Learned estimates of DFT results for known or invented materials

lanthanum monotelluride (LaTe) (P6₃/mmc, hexagonal), (10-10) slab
functional: an ML model of the study of adsorption in HSE06 (starting from r2SCAN+rVV10's structures)
DFT-HSE06 adsorption energy of atomic sulfur: -2.54 eV

Y₄Pd₂C₃(121) slab (Pmm2, orthorhombic)
functional: ML-r²SCAN
E_ads of CO (r2SCAN): -2.05 eV

Ti₄SbTe₃(001) slab (I4/mmm, tetragonal)
functional: an ML model of the study of adsorption in HSE06+D4 (starting from r2SCAN+rVV10's structures)
adsorption energy of hydrogen from HSE06 with the D4 dispersion correction: 0.28 eV

Pt₅Cu₄Ga(103) slab (P4/mmm, tetragonal)
functional: an ML model of the study of adsorption in HSE06 (starting from r2SCAN+rVV10's structures)
ΔE_ads(CO) at the HSE06 level: -1.86 eV

La₂Pu₂O₇(100) slab (Fd-3m, cubic)
functional: ML-r²SCAN
E_ads(O) from r2SCAN: 1.34 eV

Rb₄Zr₆CCl₁₈(201) slab (C2/m, monoclinic)
functional: an ML model of the study of adsorption in HSE06 (starting from r2SCAN's structures)
DFT-HSE06 adsorption energy of atomic oxygen: 0.24 eV

Ca3Pd7C2 (R-3m), (01-15) surface
functional: an ML model of the study of adsorption in HSE06+D4 (starting from r2SCAN's structures)
adsorption energy of fluorine from HSE06 with the D4 dispersion correction: -2.12 eV

Sm₂Al₃Ge(0001) slab (R-3m, rhombohedral)
functional: an ML model of the study of adsorption in HSE06 (starting from r2SCAN's structures)
DFT-HSE06 adsorption energy of atomic chlorine: -2.30 eV

Y₄₂Ag₇Pd₁₅Rh₅(10-12) slab (P6₃/mmc, hexagonal)
functional: an ML model of the study of adsorption in HSE06+D4 (starting from r2SCAN's structures)
adsorption energy of hydrogen from HSE06 with the D4 dispersion correction: -1.17 eV

Si₃VAu₂(102) slab (Pm, monoclinic)
functional: ML-r²SCAN
E_ads(F) from r2SCAN: -1.55 eV

MnHf₇S₁₆(100) slab (P2/m, monoclinic)
functional: ML-RPBE
OH adsorption energy using the revised PBE functional of Hammer, Hansen and Nørskov: 0.85 eV

Na₄RuH₆(10-14) slab (R-3c, rhombohedral)
functional: ML-RPBE
H adsorption energy (RPBE): 0.07 eV

TmPt₂P₂(103) slab (I4/mmm, tetragonal)
functional: ML-r²SCAN
E_ads of H₂O (r2SCAN): -0.84 eV

Sb₄Cr₂O(101) slab (I4/mmm, tetragonal)
functional: an ML model of the study of adsorption in HSE06+D4 (starting from r2SCAN's structures)
OH adsorption energy (HSE06+D4): -0.30 eV

Sm₂Er₂NiTe₃PdO₃(111) slab (Pmmm, orthorhombic)
functional: ML-r²SCAN
E_ads(O) from r2SCAN: -0.17 eV

MnAlSi (I4/mmm), (001) surface
functional: an ML model of the study of adsorption in HSE06+D4 (starting from r2SCAN+rVV10's structures)
adsorption energy of carbon from HSE06 with the D4 dispersion correction: 2.31 eV

Ca₂RhIn(110) slab (Cm, monoclinic)
functional: ML-RPBE
CH₃ adsorption energy using the revised PBE functional of Hammer, Hansen and Nørskov: 0.55 eV

ordered Mg₀.₂₅Cd₀.₅Zn₀.₂₅Te(112) slab (P-4m2, tetragonal)
functional: an ML model of the study of adsorption in HSE06+D4 (starting from r2SCAN's structures)
CO adsorption energy (HSE06+D4): -0.53 eV

zirconium cobalt (ZrCo) (Cmcm, orthorhombic), (010) slab
functional: ML-RPBE
CO adsorption energy using the revised PBE functional of Hammer, Hansen and Nørskov: -1.82 eV

WPt₉Zn₂(113) slab (P4/mmm, tetragonal)
functional: an ML model of the study of adsorption in HSE06 (starting from r2SCAN's structures)
ΔE_ads(OH) at the HSE06 level: -0.53 eV

Sn₂CoHf₆(331) slab (Fm-3m, cubic)
functional: an ML model of the study of adsorption in HSE06 (starting from r2SCAN's structures)
DFT-HSE06 adsorption energy of atomic nitrogen: -3.19 eV

Sc₃Rh₄Al(01-18) slab (R-3m, rhombohedral)
functional: ML-RPBE
H adsorption energy (RPBE): -0.74 eV

Ti₃Co₂Ge₃(010) slab (Cmcm, orthorhombic)
functional: ML-RPBE
H adsorption energy (RPBE): -0.18 eV

Y₆As₅F(100) slab (C2/m, monoclinic)
functional: ML-RPBE
N adsorption energy (RPBE): 0.42 eV

calcium oxide (CaO) (Fm-3m, cubic), (100) slab
functional: an ML model of the study of adsorption in HSE06 (starting from r2SCAN's structures)
ΔE_ads(H₂O) at the HSE06 level: -0.58 eV

Sr₂Ru₃Ga(01-18) slab (R-3m, rhombohedral)
functional: an ML model of the study of adsorption in HSE06+D4 (starting from r2SCAN's structures)
OH adsorption energy (HSE06+D4): -1.58 eV

Zn₄Al₃(001) slab (I4/mmm, tetragonal)
functional: ML-r²SCAN
E_ads(N) from r2SCAN: 0.23 eV

Sc₂NiPdC(100) slab (P4/mmm, tetragonal)
functional: ML-r²SCAN
E_ads(H) from r2SCAN: -0.89 eV

ZrGe₈Sn₃Se₂₄(121) slab (P2/c, monoclinic)
functional: ML-r²SCAN
E_ads of CO (r2SCAN): -0.49 eV

Sc₂RhIn(110) slab (P4/mmm, tetragonal)
functional: an ML model of the study of adsorption in HSE06+D4 (starting from r2SCAN's structures)
OH adsorption energy (HSE06+D4): -2.29 eV

Sr₄YZnFeTeO₁₂(100) slab (P-1, triclinic)
functional: an ML model of the study of adsorption in HSE06+D4 (starting from r2SCAN's structures)
OH adsorption energy (HSE06+D4): 0.44 eV

Ba₃Ti₉NiPo₆Bi(001) slab (I4mm, tetragonal)
functional: an ML model of the study of adsorption in HSE06+D4 (starting from r2SCAN's structures)
OH adsorption energy (HSE06+D4): -1.33 eV